Estimates for ideal, clean interfaces

formula & theory & remark & work of separation [J/m²] \\
\hline
β-Mo2N(001) on top of orthorhombic VB(010) & ML-estimated r²SCAN+rVV10 & - & 6.6 \\
D022 NbGa3(101) on top of cubic Laves phase YNi2(110) & ML-estimated r²SCAN+rVV10 & - & 3.7 \\
tetragonal SrWO4(101) on top of trigonal La2O3(0001) & ML-estimated r²SCAN+rVV10 & - & 0.8 \\
Im-3m W(110) on Im-3 IrP3(110) & ML-estimated r²SCAN+rVV10 & this method failed a lab check: work of separation & 3.6 \\
tetragonal TiAlN2(001) [rock salt (100)] on top of tetragonal TlInTe2(110) & ML-estimated r²SCAN+rVV10 & this method failed a lab check: work of separation & 1.5 \\
I4/mcm Cr5B3(101) on Pnma Nb2C(100) & ML-estimated r²SCAN+rVV10 & - & 5.3 \\
Pm-3m VIr3(110) on Pnnm NiSb2(101) & ML-estimated r²SCAN+rVV10 & - & 3 \\
cubic ZrB12(111) on top of hexagonal ZrNi3(0001) & ML-estimated r²SCAN+rVV10 & - & 5.5 \\